Learned estimates of DFT results for real and hypothetical materials

We ran ML-r2SCAN on a single vanadium impurity atom in omega-titanium and found that its dissolution energy from the elemental solute is 0.5 eV. We ran ML-HSE06 on CsAuTe in Cmcm, orthorhombic and found that its electronic dielectric constant is 4.9. We ran ML-r2SCAN on the (013) surface of LiAlC in Fddd, orthorhombic and found that its ionization energy is 3.4 eV. When Au₅Zn₂ in C2/c, monoclinic is calculated with ML-r2SCAN, the ω_p is 6.7 eV. We ran ML-r²SCAN+rVV10 on the (Se_Ge + Ge_Se) defect complex in germanium(II) selenide in Pnma, orthorhombic (charge: 0) and found that its close anti-site pair energy is 3.0 eV. We ran ML-r2SCAN on YZr₃C₂ in R3̄m, rhombohedral and found that its compression modulus is 110 GPa. When amorphous Nb1O1.82N0.45 on GaAs is calculated with ML-r²SCAN with hybrid band edges (remark: a learned potential made the glass; this method failed a lab check), the conduction band offset (Nb₁O₁.₈₂N₀.₄₅ relative to GaAs) is 0.3 eV. We ran ML-r2SCAN on Cu₂Mg₂O₃ in Pmm2, orthorhombic and found that its ΔH_f is -1.8 eV atom⁻¹. We ran ML-r²SCAN+rVV10 on Cmcm CaPtO3(011) on F-43m ZnTe(110) (remark: this method failed a lab check) and found that its work per unit area to separate the interface into two free surfaces is 1.2 J/m². When the GaAsP (P content 31.25%)/CdMgS (Cd content 56.25%) heterojunction grown on GaAs(001) is calculated with ML-HSE06 with spin–orbit coupling (remark: this method failed a lab check), the valence band offset (GaAs₀.₆₈₇₅P₀.₃₁₂₅ relative to Cd₀.₅₆₂₅Mg₀.₄₃₇₅S) is 1.7 eV. We ran ML-r²SCAN with HSE06 band edges on LaIr₂/beryllium telluride (001) (remark: this method failed a lab check) and found that its E_c − E_F at the interface is 1.6 eV. When C5H11IN2OS in P-1 is calculated with ML-r²SCAN+rVV10, the m_e* is 5 mₑ. When MgPd on GaN(10-10) is calculated with ML-r²SCAN with HSE06 band edges (remark: this method failed a lab check), the E_c − E_F at the interface is 1.2 eV. We ran ML-r2SCAN on Ca₄Gd₄P₇Rh₈N in Pmn2₁, orthorhombic and found that its compression modulus is 123 GPa. We ran ML-HSE06 on Sr2V2O7(O2) in C2/c and found that its electronic dielectric constant is 2.9. When amorphous Y0.6Ga0.4O1.5 on GaN is calculated with ML-r²SCAN with hybrid band edges (remark: a learned potential made the glass; this method failed a lab check), the conduction band offset (Y₀.₆Ga₀.₄O₁.₅ relative to GaN) is 1.1 eV. We ran ML-r2SCAN on amorphous Sb69S13Te18 (remark: a learned potential made the glass) and found that its dielectric constant κ (static) is 42. We ran ML-r²SCAN+rVV10 with HSE06 band edges on the cobalt disilicide (110)/ML zirconium triselenide junction (remark: this method failed a lab check) and found that its E_c − E_F at the interface is 0.3 eV. We ran ML-r2SCAN on crystalline HfAlN2 on amorphous Al2O3 (remark: a learned potential made the glass) and found that its unrelaxed work of adhesion is 2.6 J/m². When sulfur diffusion via vacancies in CuCrAs₂S₆ in P3̄1c, trigonal (path: the easiest) is calculated with ML-HSE06 on a learned potential's paths, the E_mig is 1.0 eV. We ran ML-r²SCAN+rVV10 on Cs₄AuBr₃ in Cmmm, orthorhombic and found that its ΔH_f is -1.6 eV atom⁻¹. When Cs4RbKAs2 in P-6m2 (at 300 K) is calculated with ML-r²SCAN+rVV10, the k_L (no isotope scattering) is 0.4 W m-1 K-1. When a rhombohedral LaCuO₂ (011̄2)/tetragonal Ba₂OTe (001) stack is calculated with ML-r²SCAN+rVV10 (remark: this method failed a lab check), the work per unit area to separate the interface into two free surfaces is 0.5 J/m². We ran an ML model of a dielectric-dependent hybrid with spin–orbit coupling on SrZr0.75Sn0.25O3/NaNbO3 on LSAT(001) (remark: this method failed a lab check) and found that its valence band offset (SrZr₀.₇₅Sn₀.₂₅O₃ relative to NaNbO₃) is -0.3 eV. We ran an ML model of a dielectric-dependent hybrid with spin–orbit coupling on the NaTa₀.₂₅Sb₀.₇₅O₃/K₀.₅Na₀.₅NbO₃ heterojunction grown on Sr₀.₅Ca₀.₅SnO₃(001) (remark: this method failed a lab check) and found that its valence band offset (NaTa₀.₂₅Sb₀.₇₅O₃ relative to K₀.₅Na₀.₅NbO₃) is -0.6 eV. When Mn₉Ni₂As₁₂Pd in Pm, monoclinic is calculated with ML-r²SCAN+rVV10, the ΔH_f is -0.4 eV atom⁻¹. When the (0001) surface of Mg₂ZnIrO₆ in R3, rhombohedral is calculated with ML-r2SCAN, the surface energy per unit area is 0.9 J/m². When the gallium antimonide/AlGaSb (Al content 81.25%) heterojunction grown on InAs(001) is calculated with ML-HSE06 with spin–orbit coupling (remark: this method failed a lab check), the conduction band offset (Al₀.₈₁₂₅Ga₀.₁₈₇₅Sb relative to GaSb) is 0.4 eV. When NiSb on CdZnTe2(110) is calculated with ML-r2SCAN, the interfacial energy γ is 0.8 J/m². We ran ML-r²SCAN with HSE06 band edges on Al on Sc's site in ScAlN2 in Pmc21 (in the growth that favours it most) (remark: further charges may be stable) and found that its formation energy ΔE_f with the Fermi level at the center of the bandgap is -0.3 eV. When CoPaZr₂O₈ in C2/m, monoclinic is calculated with ML-r²SCAN+U, the m_e* is 5 mₑ. When the In₀.₄₃₇₅Al₀.₃₇₅Ga₀.₁₈₇₅As/AlAsSb (Sb content 12.5%) heterojunction grown on InP(001) is calculated with ML-HSE06 with spin–orbit coupling (remark: this method failed a lab check), the conduction band offset (AlAs₀.₈₇₅Sb₀.₁₂₅ relative to In₀.₄₃₇₅Al₀.₃₇₅Ga₀.₁₈₇₅As) is 0.3 eV.